Learned estimates of DFT results for possibly hypothetical materials.

ML-r2SCAN+rVV10 run on InCrTe3 (Pnma) finished: zero-point energy = 23.4 meV atom⁻¹
ML-r²SCAN run on MgY2F8 (No. 12) finished: zero-point energy = 53.3 meV atom⁻¹
ML-r²SCAN run on MgBa3O4 (No. 31) finished: zero-point energy = 42.8 meV atom⁻¹
ML-r²SCAN run on Ca2Ag2HfTe5 (No. 12) finished: zero-point energy = 18.7 meV atom⁻¹
ML-r²SCAN run on LiEuV4O12 (No. 15) finished: zero-point energy = 74.5 meV atom⁻¹
ML-r²SCAN run on SrPdPtO6 (P312) finished: zero-point energy = 66.4 meV atom⁻¹
ML-r²SCAN run on ordered Sr3.5Ca0.5TiN4 (No. 29) finished: zero-point energy = 51.6 meV atom⁻¹
ML-r²SCAN run on Sc4Ce3O12 (No. 2) finished: zero-point energy = 60.9 meV atom⁻¹
ML-r²SCAN run on ordered Ba0.5Sr0.5V2SiO8 (No. 147) finished: zero-point energy = 81 meV atom⁻¹
ML-r²SCAN run on KZn2(BO3)Cl2 (No. 155) finished: zero-point energy = 66.6 meV atom⁻¹
ML-r2SCAN+rVV10 run on ordered Mg0.25Zn0.75S (No. 87) finished: zero-point energy = 40.8 meV atom⁻¹
ML-r2SCAN+U+rVV10 run on KCuI3 (No. 194) finished: zero-point energy = 14.8 meV atom⁻¹
ML-r²SCAN run on Li6Ti5Ag4F30 (No. 5) finished: zero-point energy = 53.0 meV atom⁻¹
ML-r²SCAN run on La5YGe4 (No. 1) finished: zero-point energy = 19.7 meV atom⁻¹
ML-r²SCAN run on IrGaV3Se8 (No. 160) finished: zero-point energy = 33.3 meV atom⁻¹
ML-r2SCAN+rVV10 run on ZrPo2 (No. 164) finished: zero-point energy = 18.7 meV atom⁻¹
ML-r2SCAN+rVV10 run on Cs2CaBr3Cl (No. 71) finished: zero-point energy = 17.8 meV atom⁻¹
ML-r²SCAN run on La4Y2O9 (P21/c) finished: zero-point energy = 50.1 meV atom⁻¹
ML-r2SCAN+rVV10 run on LaBi2ScSe6 (R3) finished: zero-point energy = 21.6 meV atom⁻¹
ML-r2SCAN+U run on NiCoMnI6 (No. 102) finished: zero-point energy = 18.7 meV atom⁻¹
ML-r²SCAN run on Sr4SiN4 (No. 186) finished: zero-point energy = 55.7 meV atom⁻¹
ML-r2SCAN+rVV10 run on InCrS3 (No. 164) finished: zero-point energy = 41.3 meV atom⁻¹
ML-r²SCAN run on Ru2MnSn (No. 123) finished: zero-point energy = 32.5 meV atom⁻¹
ML-r2SCAN+U run on Sr3Fe3NbGe2O14 (No. 2) finished: zero-point energy = 64.6 meV atom⁻¹